Compound & Symmetry & Case & Method & Antisite pair formation energy (nearby sites) [eV] \\
\hline
YScIn6S12 & C2 & In and S on each other's sites, charge: 0 & ML-r2SCAN+rVV10 & 4.57 \\